| formula | method | remark | Vth shift [V] |
|---|---|---|---|
| stack with a mixed oxide of lithium (50%) and yttrium (50%) between amorphous SiO₂ and amorphous HfO₂ | ML-DFT (r2SCAN) | a learned potential made the glass; this method failed a lab check; the HfO2 is largely crystalline | -0.668 |
| stack with a mixed oxide of barium (50%) and tantalum (50%) between amorphous SiO₂ and amorphous HfO₂ | ML-DFT (r2SCAN) | a learned potential made the glass; this method failed a lab check; the HfO2 is largely crystalline | -0.784 |
| stack with a mixed oxide of scandium (75%) and carbon (25%) between amorphous SiO₂ and amorphous HfO₂ | ML-DFT (r2SCAN) | a learned potential made the glass; this method failed a lab check; the HfO2 is largely crystalline | -0.178 |
| amorphous SiO2/HfO2 with an oxide layer of 75% Sm and 25% Pm | ML-DFT (r2SCAN) | a learned potential made the glass; this method failed a lab check; the HfO2 is largely crystalline | -0.512 |